Estimates, from a fitted model

ML-estimated Debye characteristic temperature [K]
Pb0.03Sn0.97O2: 540
Ir2PrB2C: 350
MnPtCa: 240
Al2Bi34Na3O64 [R-3]: 240
HoPd2In [Fm-3m]: 230
Mn5Ti3Sr: 360
TiSi3Te2O14: 490
Sc2P: 490
Pb4Pd [Cmcm]: 130
Rb5Na2Fe2GeP5: 220
InNa3: 180
DyGa2C2: 460
Nb0.7V0.3C: 810
Fe2Ge: 360
TaSe1.41Te0.59: 170
K2Cr3P3: 280